Surrogate-model predictions

{"compound": "film of Po(100) on Hf2Ge(211)", "method": "ML-estimated r2SCAN+rVV10", "work of separation (WoS) [J/m²]": 1.75}
{"compound": "film of Pt(001) on Ta2C(01−12)", "method": "ML-estimated r2SCAN+rVV10", "remark": "this method has passed no lab check, and failed one on pairs that react", "interfacial cleavage energy [J/m²]": 5.31}